Estimates for ideal, clean interfaces

Formula & Method & Remark & W$_{sep}$ [J m⁻²] \\
\hline
Cmcm YGe(010) on P-31c Ti6O(0001) & ML-estimated r2SCAN+rVV10 & - & 3.17 \\
cubic SrMg(110)/cubic Li$_{2}$Te(110) junction & ML-estimated r2SCAN+rVV10 & this method failed a lab check: work of separation & 0.61 \\
rock-salt HgPo(110)/cubic CsBr(110) junction & ML-estimated r2SCAN+rVV10 & this method failed a lab check: work of separation & 0.41 \\
rhombohedral Pt$_{3}$Te$_{4}$(0001)/cubic Na$_{2}$Se(111) junction & ML-estimated r2SCAN+rVV10 & this method failed a lab check: work of separation & 0.28 \\
orthorhombic MoP$_{2}$(010)/hexagonal Dy(0001) junction & ML-estimated r2SCAN+rVV10 & - & 3.33 \\
Pt$_{3}$Sn(111)–OsO$_{2}$(101) (rutile structure) interface & ML-estimated r2SCAN+rVV10 & this method has passed no lab check, and failed one on pairs that react & 1.93 \\
I4/mcm Pt3Ge(112) on R-3m Sr2NBr(10-14) & ML-estimated r2SCAN+rVV10 & this method failed a lab check: work of separation & 1.45 \\
monoclinic ZrS$_{3}$(001)/α-Cr$_{2}$O$_{3}$(01$\bar{1}$2) junction & ML-estimated r2SCAN+rVV10 & - & 0.42 \\